Neural-network predictions for materials that may not exist (not first-principles results):

compound & symmetry & functional & work function [eV] \\
\hline
(010) SrSc$_4$CrON$_2$ surface & Cmcm & ML-r2SCAN & 2.25 \\